Estimates, from a fitted model

Columns: ML-estimated band gap [eV]; ML-estimated heat conductivity [W/(m K)]; ML-estimated melting point [K]; ML-estimated elastic modulus E [gigapascals]
monoclinic V4Li0.2Ag1.8O11 (vanadium lithium silver oxide) [C2/m, monoclinic] | 1.94 1.81 1051 78
Y1.99Dy0.01Te3 | 1.03 1.43 1780 57
AgAl0.96Ga0.04Te2 (silver aluminum gallium telluride) | 2.17 1.10 1102 46
Ag2VKGeSe5 | 1.28 0.480 965 35
Ti0.73Ge0.27O2 | 3.17 4.83 1803 240
Zn0.9Cd0.1Se | 2.52 5.2 1601 71
In2Ca2O5 (indium calcium oxide) | 3.61 4.42 2006 130
Bi1.96Sb0.04Te3 | 0.17 1.42 861 48
Mn2PSe6 | 1.63 2.47 1013 46
In0.92Ga0.08HO2 | 3.80 4.21 1422 140
Ge0.06Pt0.94S2 | 1.02 34.0 1254 80
CsRb0.97Na0.03P2Se8 | 2.28 0.62 737 18
Ba2.25CeCd0.75P3 (barium cerium cadmium phosphide) | 0.89 1.05 1609 66
LuAgS2 (lutetium silver sulfide) | 2.56 1.24 1520 65
Ho0.15Lu1.85Si2O7 | 7.14 5.5 2229 190
GaH3N2 | 4.25 10.0 766 63